Task: estimate the ML-r²SCAN+U result for TiCu3Sn2O9 (C2/c).
Answer: vibrational free energy (50 K) 66.1 meV/atom

Task: estimate the ML-r2SCAN result for BaThF6 (Ima2).
Answer: vibrational free energy (50 K) 41.3 meV/atom

Task: estimate the ML-r²SCAN+rVV10 result for CrTaO4S (P21/m).
Answer: vibrational free energy (50 K) 70.1 meV/atom

Q: What does ML-r2SCAN give for La3Tb2N6 (I4/mmm)?
A: The vibrational free energy (50 K) is 47.1 meV/atom.

Q: What does ML-r²SCAN+rVV10 give for GeMn6F16 (C2/c)?
A: The vibrational free energy (50 K) is 49.2 meV/atom.

Task: estimate the ML-r2SCAN result for EuBi2O4Br (P4/mmm).
Answer: vibrational free energy (50 K) 45.1 meV/atom

Task: estimate the ML-r2SCAN result for CaMg2 (Imma).
Answer: vibrational free energy (50 K) 29.0 meV/atom

Q: What does ML-r²SCAN+rVV10 give for Mg3TlIn4F15 (C2/m)?
A: The vibrational free energy (50 K) is 45.1 meV/atom.

Q: What does ML-r²SCAN+U give for Sr5P4O16 (P1)?
A: The vibrational free energy (50 K) is 82.6 meV/atom.

Task: estimate the ML-r2SCAN result for LaAsP (C2).
Answer: vibrational free energy (50 K) 31.0 meV/atom

Q: What does ML-r2SCAN give for Cr3AlN (Pm-3m)?
A: The vibrational free energy (50 K) is 56.2 meV/atom.

Q: What does ML-r2SCAN give for ZrTiSn (P-1)?
A: The vibrational free energy (50 K) is 30.1 meV/atom.

Task: estimate the ML-r²SCAN+rVV10 result for Rb2MnSe2 (P1).
Answer: vibrational free energy (50 K) 18.2 meV/atom

Q: What does ML-r2SCAN give for Rb2LiPO4 (Cmc21)?
A: The vibrational free energy (50 K) is 71.8 meV/atom.

Q: What does ML-r²SCAN+rVV10 give for ZnMgS2 (I-42d)?
A: The vibrational free energy (50 K) is 42.9 meV/atom.

Task: estimate the ML-r2SCAN result for YbBi2Te4Cl (P4/mmm).
Answer: vibrational free energy (50 K) 14.8 meV/atom

Q: What does ML-r2SCAN give for Cs2Zn2ZrSe4S (C2/m)?
A: The vibrational free energy (50 K) is 22.5 meV/atom.

Task: estimate the ML-r2SCAN result for SrMn2As2 (P-3m1).
Answer: vibrational free energy (50 K) 27.3 meV/atom

Q: What does ML-r2SCAN give for GdV (P4/nmm)?
A: The vibrational free energy (50 K) is 23.3 meV/atom.

Task: estimate the ML-r2SCAN result for BaSnF2 (R-3m).
Answer: vibrational free energy (50 K) 26.8 meV/atom

Task: estimate the ML-r2SCAN result for CaBa3O4 (Pmmm).
Answer: vibrational free energy (50 K) 33.4 meV/atom

Task: estimate the ML-r2SCAN result for Au7GaO12 (C2/c).
Answer: vibrational free energy (50 K) 65.2 meV/atom

Q: What does ML-r2SCAN give for KNaPdF6 (P-3)?
A: The vibrational free energy (50 K) is 49.7 meV/atom.

Task: estimate the ML-r2SCAN result for CuRuO3 (Pnma).
Answer: vibrational free energy (50 K) 66.0 meV/atom